A fitted model's guesses for materials that may not exist.

When Ru2Ca6Ge [Immm] is calculated with ML-DFT (r2SCAN), the quasi-static Q_LSPR (−ε_1/ε_2) at 633 nm is 0.1.

We ran ML-r2SCAN+rVV10 on BiY4SbSe2 [P2/m] and found that its quasi-static Q_LSPR (−ε_1/ε_2) at 633 nm is 0.0.

When Rh11Sc3 [Immm] is calculated with ML-DFT (r2SCAN), the quasi-static Q_LSPR (−ε_1/ε_2) at 633 nm is 0.4.

We ran ML-DFT (r2SCAN) on In2AgY [I4/mmm] and found that its quasi-static Q_LSPR (−ε_1/ε_2) at 633 nm is 0.4.